{"compound": "Cu3Au(111) on GeO2(101) (rutile structure)", "method": "ML-r2SCAN+rVV10", "remark": "this method failed a lab check", "work of separation [J m⁻²]": 1.30}
{"compound": "NbSi2(0001) (C40 type) with an Ag(001) overlayer", "method": "ML-r2SCAN+rVV10", "remark": "this method failed a lab check", "work of separation [J m⁻²]": 2.25}
{"compound": "Si-terminated W5Si3(110) (W5Si3 type) with a Sn(100) overlayer", "method": "ML-r2SCAN+rVV10", "remark": "this method failed a lab check", "work of separation [J m⁻²]": 1.44}
{"compound": "SrF2(110) (fluorite type) with a TiAl(101) overlayer", "method": "ML-r2SCAN+rVV10", "remark": "this method failed a lab check", "work of separation [J m⁻²]": 0.66}
{"compound": "Na(110) on CaCO3(10−14) (calcite structure)", "method": "ML-r2SCAN+rVV10", "remark": "this method failed a lab check", "work of separation [J m⁻²]": 0.33}
{"compound": "Sc2Si2O7(111) (thortveitite type) with an AgMg(110) overlayer", "method": "ML-r2SCAN+rVV10", "remark": "this method failed a lab check", "work of separation [J m⁻²]": 0.89}
{"compound": "PdCoO2(01−11) (delafossite type) with a Zn(0001) overlayer", "method": "ML-r2SCAN+rVV10", "remark": "this method failed a lab check", "work of separation [J m⁻²]": 1.76}
{"compound": "Hf-terminated SrHfO3(101) (orthorhombic perovskite type) with a CuAu(101) overlayer", "method": "ML-r2SCAN+rVV10", "remark": "this method failed a lab check", "work of separation [J m⁻²]": 1.19}
{"compound": "OsO2(110) (rutile type) with a Tl(0001) overlayer", "method": "ML-r2SCAN+rVV10", "remark": "this method failed a lab check", "work of separation [J m⁻²]": 1.53}
{"compound": "LiYF4(112) (scheelite type) with a Cu3Au(111) overlayer", "method": "ML-r2SCAN+rVV10", "remark": "this method failed a lab check", "work of separation [J m⁻²]": 0.44}
{"compound": "La2O3(0001) (A-type sesquioxide type) with a Cu(111) overlayer", "method": "ML-r2SCAN+rVV10", "remark": "this method failed a lab check", "work of separation [J m⁻²]": 0.95}
{"compound": "LaGaO3(120) (orthorhombic perovskite type) with a NiAl(110) overlayer", "method": "ML-r2SCAN+rVV10", "remark": "this method failed a lab check", "work of separation [J m⁻²]": 1.34}
{"compound": "MoO2(−101) (tugarinovite type) with a Pb(111) overlayer", "method": "ML-r2SCAN+rVV10", "remark": "this method failed a lab check", "work of separation [J m⁻²]": 0.51}
{"compound": "AlF3(01−12) (rhombohedral trifluoride type) with an Au(001) overlayer", "method": "ML-r2SCAN+rVV10", "remark": "this method failed a lab check", "work of separation [J m⁻²]": 0.33}
{"compound": "RuO2(101) (rutile type) with a Tl(0001) overlayer", "method": "ML-r2SCAN+rVV10", "remark": "this method failed a lab check", "work of separation [J m⁻²]": 1.23}
{"compound": "HfO2(210) (polar orthorhombic hafnia structure) with a Re(0001) overlayer", "method": "ML-r2SCAN+rVV10", "remark": "this method failed a lab check", "work of separation [J m⁻²]": 1.58}